# A fitted model's guesses for possibly hypothetical materials

ML-hybrid DFT (HSE06) run on NaPb2PuO6 in R3, No. 146 finished: estimated energy gap = 2.2 eV
ML-HSE06+D3 run on CdGaAsS in Pmn21, No. 31 finished: estimated energy gap = 1.5 eV
ML-hybrid DFT (HSE06) run on I2PCl3 in Ibam, No. 72 finished: estimated energy gap = 2.3 eV
ML-DD-r2SCANH with spin-orbit coupling run on Li5MgZnAs3 in Pc, No. 7 finished: estimated energy gap = 2.0 eV
ML-hybrid DFT (HSE06) run on Cu3TiS4 in P-43m, No. 215 finished: estimated energy gap = 0.0 eV
ML-hybrid DFT (HSE06) run on SrCa7Au6Fe2O24 in Amm2 finished: estimated energy gap = 1.2 eV
ML-hybrid DFT (HSE06) run on VWReSe3S3 in P63, No. 173 finished: estimated energy gap = 1.2 eV
ML-hybrid DFT (HSE06) run on K6InS4Cl in P63mc, No. 186 finished: estimated energy gap = 3.4 eV
an ML model of an optimally tuned hybrid with spin-orbit coupling run on SrLa2Nb2In2WO15 in P21 finished: estimated energy gap = 4.8 eV
ML-hybrid DFT (HSE06) run on Ba7Dy9Re3O30 in C2221, No. 20 (remark: 4f levels left out) finished: estimated energy gap = 1.4 eV
ML-hybrid DFT (HSE06) run on FrNaNpSe3 in Cmcm finished: estimated energy gap = 2.1 eV
ML-hybrid DFT (HSE06) run on La2AgZn in Fm-3m, No. 225 finished: estimated energy gap = 0.0 eV
ML-hybrid DFT (HSE06) run on Cs3AuI2 in P4/mmm, No. 123 finished: estimated energy gap = 3.3 eV
ML-hybrid DFT (HSE06) run on Tl2CaPuO4 in P2/m, No. 10 finished: estimated energy gap = 1.9 eV
ML-hybrid DFT (HSE06) run on bismuth(III) telluride in P63mc, No. 186 finished: estimated energy gap = 0.8 eV
ML-HSE06 with spin-orbit coupling run on Ga2SiS in I-42d, No. 122 finished: estimated energy gap = 2.0 eV
ML-hybrid DFT (HSE06) run on (B3P4H16)(BF4) in P21/m, No. 11 finished: estimated energy gap = 6.9 eV
ML-hybrid DFT (HSE06) run on Pb2Sc4HfO12 in C2/c, No. 15 finished: estimated energy gap = 3.3 eV
ML-DD-RSH-CAM with spin-orbit coupling run on YSc2In2GaN6 in P321, No. 150 finished: estimated energy gap = 2.3 eV
ML-DD-r2SCANH with spin-orbit coupling run on Cr8O21 in P1, No. 1 finished: estimated energy gap = 3.3 eV
ML-HSEsol run on CaAl3GeN5 in Cmc21, No. 36 finished: estimated energy gap = 4.2 eV
ML-hybrid DFT (HSE06) run on ordered CaI1.5Cl0.5 in C2/m, No. 12 finished: estimated energy gap = 4.7 eV
ML-G0W0 with spin-orbit coupling run on ZrMoO4 in I41/a finished: estimated energy gap = 1.7 eV
ML-hybrid DFT (HSE06) run on Bi2ZnZrO6 in R3, No. 146 finished: estimated energy gap = 4.2 eV
ML-hybrid DFT (HSE06) run on Cd3GeO4F2 in P21/m, No. 11 finished: estimated energy gap = 2.8 eV
ML-hybrid DFT (HSE06) run on TiWPd6 in P63/mmc, No. 194 finished: estimated energy gap = 0.0 eV
ML-hybrid DFT (HSE06) run on Rb8La3Ce2Y3Se16 in R-3m, No. 166 finished: estimated energy gap = 2.9 eV
ML-QSGW run on C8H10 in P21/c, No. 14 finished: estimated energy gap = 7.7 eV
ML-hybrid DFT (HSE06) run on Cd3Ge3As8Pb6O30 in Cm, No. 8 finished: estimated energy gap = 4.0 eV
ML-hybrid DFT (HSE06) run on Na2Cu2NpSe4 in C2/m, No. 12 finished: estimated energy gap = 1.2 eV
ML-hybrid DFT (HSE06) run on Sr3CaAl8(SeO3)16 in P1, No. 1 finished: estimated energy gap = 5.5 eV
ML-hybrid DFT (HSE06) run on Ta3In2BTe4S8 in P4 finished: estimated energy gap = 1.0 eV